Estimates for ideal, clean interfaces

When CaCu5-type YCo₅ (101̄0) on a titanium dioxide (101) [I4₁/amd] substrate is calculated with ML-r2SCAN+rVV10 (remark: this method failed a lab check: work of separation), the work of separation is 2.23 J m⁻².

We ran ML-r2SCAN+rVV10 on cubic tantalum nitride (100) on a monoclinic lanthanum tantalate (001) substrate (remark: this method failed a lab check: work of separation) and found that its work of separation is 1.12 J m⁻².

We ran ML-r2SCAN+rVV10 on hexagonal Pm (0001) on a tetragonal VNi₃ (112) substrate and found that its work of separation is 3.52 J m⁻².

We ran ML-r2SCAN+rVV10 on Pm-3m YPt3(100) on Pnma CaZrO3(010) (remark: this method failed a lab check: work of separation) and found that its work of separation is 2.53 J m⁻².

When trirutile magnesium antimonate (100) on a rock-salt lutetium nitride (100) substrate is calculated with ML-r2SCAN+rVV10, the work of separation is 1.71 J m⁻².

When cubic lithium antimonide (111) on a cubic K₂Pt (111) substrate is calculated with ML-r2SCAN+rVV10, the work of separation is 0.57 J m⁻².

We ran ML-r2SCAN+rVV10 on cubic YPt₃ (110) on a fcc copper (100) substrate and found that its work of separation is 3.71 J m⁻².

We ran ML-r2SCAN+rVV10 on the rutile-type germanium dioxide (100)–tin (100) interface (remark: this method failed a lab check: a work of adhesion's change between two substrates) and found that its work of separation is 0.44 J m⁻².

When rhombohedral B₁₃C₂ (011̄5) on a CrB-type nickel monoboride (010) substrate is calculated with ML-r2SCAN+rVV10, the work of separation is 2.82 J m⁻².

We ran ML-r2SCAN+rVV10 on cubic cobalt disilicide (110) on a trigonal Co₂AlSi₂ (112̄0) substrate and found that its work of separation is 4.07 J m⁻².

When cubic MgPd (110) on a cubic LaZn (110) substrate is calculated with ML-r2SCAN+rVV10, the work of separation is 2.08 J m⁻².

When Fm-3m Cu(100) on I4/mcm Cr5B3(101) is calculated with ML-r2SCAN+rVV10, the work of separation is 4.16 J m⁻².

When cubic LaRu₂ (100) on a bcc sodium (100) substrate is calculated with ML-r2SCAN+rVV10, the work of separation is 1.26 J m⁻².

When Fm-3m Pt(100) on Fm-3m CaF2(110) is calculated with ML-r2SCAN+rVV10 (remark: this method failed a lab check: work of separation), the work of separation is 0.56 J m⁻².

When Pmmn Cu3Sn(001) on P-3m1 La2O3(0001) is calculated with ML-r2SCAN+rVV10 (remark: this method failed a lab check: work of separation), the work of separation is 0.61 J m⁻².

We ran ML-r2SCAN+rVV10 on phase III potassium nitrate (112̄0) on a rhombohedral RbHoSe₂ (101̄4) substrate and found that its work of separation is 0.44 J m⁻².